Learned estimates of DFT results for materials that may not exist.

crystal & space group & theory & remark & result \\
\hline
Ge(111) with a ScNi$_{5}$ overlayer & - & ML-r2SCAN with HSE06 band edges & this method failed a lab check & Φ$_{Bn}$ 0.5 eV \\
BaRh$_{2}$O$_{4}$ & Fd$\bar{3}$m & ML-r²SCAN & - & shear modulus μ 27 GPa \\